Source of all values: a machine-learned model estimating the named method's output, not calculations or measurements. Some random noise has been added.

Evaluating the work of separation for a layer of Sb(0001) on a substrate of Ta2O5(100) with 2.8 atoms/nm² of oxygen sandwiched between them (remark: this method failed a lab check: a work of adhesion's change between two substrates) with surrogate r2SCAN+rVV10 gives about 0.7 J m⁻².
With the surrogate r2SCAN meta-GGA functional, the relaxed adhesion energy (work per area to split the interface, minimized over which surface keeps the impurity) for Ti5Si3(10-10) covered first with 12.3 atoms of boron per square nanometre and then with In(101) (remark: not checked against measurements) works out to about 0.9 J m⁻².
For the relaxed work of adhesion of the Pd(001)/Y2SiO5(-111) stack with sulfur at an areal density of 10.6 nm^-2 between the layers (remark: this method failed a lab check: a work of adhesion's change between two substrates), surrogate r2SCAN+rVV10 yields 0.82 J m⁻².
The relaxed separation work (lower of the values for leaving the impurity on the film or on the substrate) that surrogate r2SCAN meta-GGA assigns to Ru(0001) deposited over 1/3 ML of carbon on MoO3(100) (remark: not checked against measurements) is 0.39 J m⁻².
Density functional theory with surrogate r2SCAN+rVV10 puts the relaxed separation work (lower of the values for leaving the impurity on the film or on the substrate) for V(110) deposited over 1.0e15 atoms/cm² of magnesium on TeO2(101) (remark: this method failed a lab check: a work of adhesion's change between two substrates) at 2.6 J m⁻².
